Estimated by a model fitted to DFT

Crystal & Space group & Case & Theory & Result \\
\hline
alpha-Al2O3 & R-3c & Be on Al's site next to Te on O's site & ML-predicted HSE06 & binding energy at E_F = mid-gap 0.92 eV \\
monoclinic HfO2 & - & substitutional Mo on the Hf site next to an extra Cu atom between lattice sites & surrogate HSE06 & binding energy (attraction positive) for Mo_Hf(+2) + Cu_i(+1) → Mo_Hf–Cu_i(+3) -0.11 eV \\
3C-SiC & - & substitutional Bi on the C sublattice beside Be replacing a Si atom & ML-HSE06 & binding energy (positive if they attract) (Be_Si(-2) + Bi_C(+1) → Be_Si–Bi_C(-1)) 2.55 eV \\